Machine-learning estimates, not calculations

ML-estimated HSE06 gives the nearest-neighbour configuration of an interstitial Fe atom and the N-on-Si substitution in silicon a reaction energy gain for N_Si(0) + Fe_i(0) → N_Si–Fe_i(0) of 1.31 eV.
ML-estimated HSE06 predicts that a Ga atom occupying a Si site paired with substitutional O on the N sublattice in orthorhombic Si2N2O has a binding energy (positive if they attract) (Fermi level at mid-gap) of 1.58 eV.